{"formula": "RaLaV2O6", "sg": "Pm", "case": "oxygen vacancy (Vac_O) diffusion, path: the easiest", "xc": "ML-r2SCAN+U on a learned potential's paths", "migration barrier [eV]": 0.73}
{"formula": "ordered In0.5Al0.5N", "sg": "Pmc2_1", "case": "nitrogen vacancy (V_N) diffusion, ion charge: -3, path: the easiest", "xc": "ML-HSE06 on a learned potential's paths", "migration barrier [eV]": 2.05}
{"formula": "OSe2", "sg": "Pa-3", "case": "migration of the oxygen interstitial, path: the easiest", "xc": "ML-r2SCAN on a learned potential's paths", "migration barrier [eV]": 0.54}
{"formula": "SbAgO3", "sg": "Pbcm", "case": "Sb migration by the vacancy mechanism, charge: 3, path: the easiest", "xc": "ML-r2SCAN on a learned potential's paths", "migration barrier [eV]": 1.86}
{"formula": "Co3Al2", "sg": "I4/mmm", "case": "migration of the cobalt interstitial, path: the easiest", "xc": "ML-r2SCAN on a learned potential's paths", "migration barrier [eV]": 0.32}
{"formula": "LiCuS", "sg": "Pnma", "case": "Li migration by the vacancy mechanism, charge: 1, path: the easiest", "xc": "ML-r2SCAN on a learned potential's paths", "migration barrier [eV]": 0.34}
{"formula": "Zr3Ir2", "sg": "R-3", "case": "Zr migration by the interstitial mechanism, path: the easiest", "xc": "ML-r2SCAN on a learned potential's paths", "migration barrier [eV]": 0.73}
{"formula": "CaSc2As2Se7", "sg": "Fddd", "case": "selenium vacancy (V_Se) diffusion, ion charge: -2, path: the easiest", "xc": "ML-HSE06 on a learned potential's paths", "migration barrier [eV]": 1.05}